Surrogate-model predictions

According to ML-predicted r2SCAN+rVV10, Fd-3m ZrW2(110) on Pm-3m HoTl(110) has a work of separation of 3.48 J/m².
According to ML-predicted r2SCAN+rVV10, P-3m1 SiTe2(01-11) on P-6m2 NbN(10-11) has a work of separation of 2.56 J/m².
According to ML-predicted r2SCAN+rVV10, a fcc copper(100)/scheelite-type CaZnF4(001) stack (remark: this method failed a lab check: work of separation) has a work of separation of 0.59 J/m².
At the ML-predicted r2SCAN+rVV10 level, a tetragonal zirconium silicon selenide (001)/cubic MgPd(110) stack shows a work of separation of 0.99 J/m².
At the ML-predicted r2SCAN+rVV10 level, a tetragonal niobium phosphide (103)/orthorhombic potassium triselenide (110) stack (remark: this method failed a lab check: work of separation) shows a work of separation of 0.89 J/m².
At the ML-predicted r2SCAN+rVV10 level, P-6m2 WC(11-20) on Pnma Cr3C(001) shows a work of separation of 6.49 J/m².
At the ML-predicted r2SCAN+rVV10 level, a trigonal Rb2PtC2(11-20)/orthorhombic sodium tetrafluoroaluminate (010) stack shows a work of separation of 0.43 J/m².
At the ML-predicted r2SCAN+rVV10 level, iridium(111) on a B-terminated scandium diboride (11−21) (aluminium diboride type) substrate (remark: this method has passed no lab check, and failed one on pairs that react) shows a work of separation of 5.27 J/m².
According to ML-predicted r2SCAN+rVV10, a C15 NdPt2(110)/orthorhombic lanthanum chromite (001) stack (remark: this method failed a lab check: work of separation) has a work of separation of 2.37 J/m².
According to ML-predicted r2SCAN+rVV10, rhodium(111) on a vanadium disilicide (0001) (C40 type) substrate (remark: this method has passed no lab check, and failed one on pairs that react) has a work of separation of 4.84 J/m².
At the ML-predicted r2SCAN+rVV10 level, a B2 TbMg(110)/tetragonal Na2HgO2(110) stack (remark: this method failed a lab check: work of separation) shows a work of separation of 2.28 J/m².
At the ML-predicted r2SCAN+rVV10 level, a tetragonal dicobalt boride (101)/cubic silver chloride (100) stack (remark: this method failed a lab check: work of separation) shows a work of separation of 1.58 J/m².
According to ML-predicted r2SCAN+rVV10, a tetragonal Hf3Si2(110)/hexagonal cadmium(10-11) stack has a work of separation of 2.92 J/m².
At the ML-predicted r2SCAN+rVV10 level, a D022 NbGa3(101)/orthorhombic potassium triselenide (110) stack (remark: this method failed a lab check: work of separation) shows a work of separation of 1.3 J/m².
At the ML-predicted r2SCAN+rVV10 level, P63/m Nb3S4(11-20) on P-3m1 PtTe2(0001) shows a work of separation of 0.4 J/m².
According to ML-predicted r2SCAN+rVV10, a WC-type zirconium monotelluride (10-10)/orthorhombic HfGeTe4(010) stack (remark: this method failed a lab check: work of separation) has a work of separation of 0.27 J/m².